Machine-learning estimates, not calculations

Crystal & Case & Functional & Binding energy (positive if bound) for Fermi energy at mid-gap [eV] \\
\hline
m-hafnium oxide & Cu interstitial complexed with a F interstitial & ML-predicted HSE06 & 0.64 \\